Estimated by a model fitted to DFT

Crystal	Space group	System	Theory	Result
zinc-blende CdTe	F-43m	1NN complex of the Hf_Cd substitutional defect with N at a site normally held by Te	surrogate HSE06	pair binding energy at total charge +1 0.81 eV
diamond (C)	-	Sc in place of one C atom beside a Mg_C substitution	ML-HSE06	binding energy, neutral complex from neutral partners 6.42 eV
polar orthorhombic HfO2	-	Li substituting for Hf with the V_Hf defect as its nearest neighbour	ML-estimated HSE06	fixed-charge binding energy for Li_Hf(-3) + v_Hf(-4) → Li_Hf–v_Hf(-7) -1.31 eV
monoclinic Ga2O3	-	W at a Ga site next to interstitial N	ML-HSE06	E_B (neutral) 1.81 eV
4H-SiC	P63mc	P on C's site next to Te on Si's site	ML-predicted HSE06	fixed-charge binding energy (q = 0) 0.5 eV
zinc-blende ZnSe	-	single Ag atom replacing Zn as a nearest neighbour of the H_i defect	surrogate HSE06	complex binding energy, Ag_Zn(-1) + H_i(+1) → Ag_Zn–H_i(0) 0.91 eV
bixbyite In2O3	-	Ti-on-In substitution immediately neighbouring Y substituting for In	surrogate HSE06	defect-pair binding energy for Ti_In(+1) + Y_In(0) → Ti_In–Y_In(+1) 0.1 eV
wurtzite ZnO	P63mc	As_O-In_Zn complex	surrogate HSE06	fixed-charge binding energy (q = +1) 0.15 eV